* ZnAgNaF4 (Imma, #74): ML-r²SCAN shifted to the HSE06 gap Δn(λ → ∞) 0.0138
* C3H10Cl5Hg2P (P-1, #2): ML-r²SCAN+rVV10 shifted to the HSE06 gap Δn(λ → ∞) 0.098
* Li3Ca7NiAg9Pt8O30 (C2): ML-r²SCAN shifted to the HSE06 gap Δn(λ → ∞) 0.081
* YCeBa4O3F9 (Cm, #8): ML-r²SCAN shifted to the HSE06 gap Δn(λ → ∞) 0.057
* AuRbS2 (P4/mbm, #127): ML-r²SCAN+rVV10 shifted to the HSE06 gap Δn(λ → ∞) 0.76
* GdClO2 (Cmcm, #63): ML-r²SCAN shifted to the HSE06 gap Δn(λ → ∞) 0.174
* ordered Cs0.25K0.25Na0.5I (P2/m, #10): ML-r²SCAN shifted to the HSE06 gap + SOC Δn(λ → ∞) 0.0081
* Al2TlNaBr8 (R-3, #148): ML-r²SCAN shifted to the HSE06 gap + SOC Δn(λ → ∞) 0.0062
* Np3LiCs2Se8 (P1, #1): ML-r²SCAN+rVV10 shifted to the HSE06 gap Δn(λ → ∞) 0.48
* Ta6SnCs2Cl18 (R-3, #148): ML-r²SCAN shifted to the HSE06 gap Δn(λ → ∞) 0.0200
* RhMnTlF6 (Imma, #74): ML-r²SCAN shifted to the HSE06 gap Δn(λ → ∞) 0.055
* Sn24H40F2O4 (P-1, #2): ML-r²SCAN+rVV10 shifted to the HSE06 gap Δn(λ → ∞) 0.228
* Sn2PbSrSe4 (P2/m, #10): ML-r²SCAN+rVV10 shifted to the HSE06 gap Δn(λ → ∞) 0.086
* Au3Cu3SrBa2O12 (P-1, #2): ML-r²SCAN shifted to the HSE06 gap Δn(λ → ∞) 0.54
* C5H10Cl2O2 (Cc, #9): ML-r²SCAN+rVV10 shifted to the HSE06 gap Δn(λ → ∞) 0.050
* GaCl3 (Pnma): ML-r²SCAN shifted to the HSE06 gap Δn(λ → ∞) 0.029